Machine-learning estimates, not calculations

ML-predicted r2SCAN predicts that interstitial Fe diffusion in monoclinic HfO2 (P21/c, no. 14) (neutral) has a migration barrier of 2.34 eV.
ML-estimated HSE06 predicts that diffusion of the As_C-V_C complex in 4H-SiC (P63mc, no. 186) (neutral) has a migration barrier of 3.94 eV.
ML-predicted HSE06 gives a vacancy on the Ge sublattice complexed with an O-on-Si substitution in zinc-blende Si0.5Ge0.5 (F-43m, no. 216) (an ordered alloy) a complex binding energy for neutral pair from neutral constituents (energy cost of separating the pair) of 2.63 eV.
ML-predicted HSE06 gives the Li interstitial complexed with the Cl interstitial in sapphire (Al2O3) a complex binding energy for (Cl_i-Li_i)^-2 formed from Cl_i^-1 + Li_i^-1 (energy cost of separating the pair) of 0.59 eV.